Rough figures, taken from calculations and perturbed at random

## monoclinic HfO₂, N-Al pair (N(O)–Al(Hf))
approximate hybrid DFT (HSE06) results
binding energy (positive if they attract) (between neutral defects): 1.76 eV